At the ML-r2SCAN with HSE06 band edges level, Mg on Tb's site in Tb3CuSnS7 (P63) (in the growth that favours it most) (remark: further charges may be stable) shows a formation energy for EF in the middle of the band gap of 1.0 eV.
At the ML-r2SCAN with HSE06 band edges level, a Ra-on-Sr antisite (Ra(Sr)) in Ba3O10Ra3Sr (Pmn21, orthorhombic) (at the allowed chemical potentials that minimize its formation energy) (remark: further charges may be stable) shows a formation energy for EF in the middle of the band gap of 0.1 eV.
According to ML-r2SCAN with HSE06 band edges, O substituting for Se (O(Se)) in BCuSe2 (I-42d, tetragonal) (at the allowed chemical potentials that minimize its formation energy) (remark: further charges may be stable) has a formation energy for EF in the middle of the band gap of 2.0 eV.
According to an ML model of the study of a defect (r2SCAN, against HSE06's band edges), P substituting for S (P(S)) in BaCdS4Zn2 (I-4, tetragonal) (remark: further charges may be stable) has an E_f(defect) at EF = (EV + EC)/2 for the most favorable chemical potentials of 1.1 eV.
According to ML-r2SCAN+rVV10 with HSE06 band edges, a H interstitial defect (H(i)) in ordered CdTe0.25Se0.75 (Pmm2, orthorhombic) (at the allowed chemical potentials that minimize its formation energy) (remark: further charges may be stable) has a formation energy for EF in the middle of the band gap of 1.5 eV.
At the ML-r2SCAN+rVV10 with HSE06 band edges level, a vacant Ga site (Va(Ga)) in AsGaSiSr2 (P21/m, monoclinic) (at the allowed chemical potentials that minimize its formation energy) (remark: further charges may be stable) shows a formation energy for EF in the middle of the band gap of 0.9 eV.
According to ML-r2SCAN with HSE06 band edges, N substituting for O (N(O)) in ordered Sr0.5Ca0.5O (I41/amd, tetragonal) (at the allowed chemical potentials that minimize its formation energy) (remark: further charges may be stable) has a formation energy for EF in the middle of the band gap of 1.0 eV.
According to ML-r2SCAN with HSE06 band edges, F on S's site in Ag2HgGeS4 (I-42m) (in the growth that favours it most) (remark: further charges may be stable) has a formation energy for EF in the middle of the band gap of 0.6 eV.
According to ML-r2SCAN+rVV10 with HSE06 band edges, N substituting for Se (N(Se)) in AgRbSe4 (P212121, orthorhombic) (at the allowed chemical potentials that minimize its formation energy) (remark: further charges may be stable) has a formation energy for EF in the middle of the band gap of 3.3 eV.
At the ML-r2SCAN+rVV10 with HSE06 band edges level, interstitial P (P(i)) in LaPS3 (Pnma, orthorhombic) (at the allowed chemical potentials that minimize its formation energy) (remark: further charges may be stable) shows a formation energy for EF in the middle of the band gap of 1.8 eV.
At the ML-r2SCAN with HSE06 band edges level, F substituting for O (F(O)) in Al4BaO7 (Pmn21, orthorhombic) (at the allowed chemical potentials that minimize its formation energy) (remark: further charges may be stable) shows a formation energy for EF in the middle of the band gap of -0.8 eV.
According to ML-r2SCAN with HSE06 band edges, N substituting for Se (N(Se)) in Cu6Se8SnW (F-43m, cubic) (at the allowed chemical potentials that minimize its formation energy) (remark: further charges may be stable) has a formation energy for EF in the middle of the band gap of 2.4 eV.
According to an ML model of the study of a defect (r2SCAN, against HSE06's band edges), a Li interstitial defect (Li(i)) in H2K2N2Ni (C2/m, monoclinic) (remark: further charges may be stable) has an E_f(defect) at EF = (EV + EC)/2 for the most favorable chemical potentials of 0.9 eV.
According to ML-r2SCAN with HSE06 band edges, a Cu interstitial defect (Cu(i)) in Ge2O7Ra2Zn (P-421m, tetragonal) (at the allowed chemical potentials that minimize its formation energy) (remark: further charges may be stable) has a formation energy for EF in the middle of the band gap of 1.2 eV.
According to ML-r2SCAN+rVV10 with HSE06 band edges, a vacant Si site (Va(Si)) in OSiTe (P21/c, monoclinic) (at the allowed chemical potentials that minimize its formation energy) (remark: further charges may be stable) has a formation energy for EF in the middle of the band gap of 3.3 eV.
At the ML-r2SCAN+rVV10 with HSE06 band edges level, a vacant Ca site (Va(Ca)) in CaCd2Sb2 (P-3m1, trigonal) (at the allowed chemical potentials that minimize its formation energy) (remark: further charges may be stable) shows a formation energy for EF in the middle of the band gap of 0.0 eV.